Estimates, from a fitted model

# ML-estimated highest Raman-active frequency [THz]; ML-estimated Vickers hardness [HV]; ML-estimated Debye temperature [kelvins]; ML-estimated volume per atom [Å³]
Ba2Nd2Mn4O11 | 19 900 423 12.70
Ga3Bi | 5.2 139 163 23.5
Cr0.5S0.5O2 | 36 847 527 11.70
Gd4S | 6.1 172 201 28.5
FeH4Zr6I2N2 | 32 646 323 15.39
Ag2MnGeS4 | 12 201 229 22.0
Ba2PdO4 | 17 577 311 16.38
KMn2H6O9Br | 71 212 342 11.31
Cs6YbPt3Br15 | 6.9 83 106 36.6
GeZnS3 | 13 336 271 21.4
Sb0.2As0.8 (Cmce) | 7.6 249 216 23.8
SrDy2NiO5 | 23 779 381 13.05
LiRu0.01Os0.99O3 | 21 789 486 9.95
K2SiW3O12 | 34 535 328 14.12
KLiBr2 (P4/mmm) | 6.5 14.9 195 28.8
Rb2Zr3PdCl16 | 11 134 159 28.4
Cs2FeB2 | 23 269 155 30.0
Co4S3 | 11 432 436 13.71
Li2ReH9 | 60 178 367 8.49
Na2Fe(WO4)2 | 27 461 345 12.20
Cd(BrO3)2 | 25 205 228 15.61
HgIr2Se4 | 7.5 295 181 21.4
C2Cl | 56 202 210 17.17
RbMnGe2 | 9.5 285 206 26.8